Estimated by a model fitted to DFT

hexagonal Re (0001)/tetragonal Nb3Si2 (100) by surrogate r2SCAN+rVV10 -> work of separation W_sep 4.27 J m-2
cubic SrTl (100)/orthorhombic ScGe (001) by surrogate r2SCAN+rVV10 -> work of separation W_sep 1.44 J m-2
perovskite LaLuO3 (100)/cubic ZnFe2O4 (110) by surrogate r2SCAN+rVV10 -> work of separation W_sep 2.68 J m-2
rhombohedral IrF3 (10-11)/trirutile ZnSb2O6 (100) by surrogate r2SCAN+rVV10 -> work of separation W_sep 0.84 J m-2
Be (0001) on top of LaGaO3 (010) (orthorhombic perovskite type) by surrogate r2SCAN+rVV10 (remark: this method failed a lab check: a work of adhesion's change between two substrates) -> work of separation W_sep 2.14 J m-2
hexagonal NiAs (10-10)/loellingite FeAs2 (001) by surrogate r2SCAN+rVV10 (remark: this method failed a lab check: work of separation) -> work of separation W_sep 1.67 J m-2
orthorhombic Ca3VN3 (100)/ferroelectric orthorhombic ZrO2 (100) by surrogate r2SCAN+rVV10 -> work of separation W_sep 1.4 J m-2
orthorhombic NiSi (111)/hcp Tl (10-11) by surrogate r2SCAN+rVV10 -> work of separation W_sep 1.78 J m-2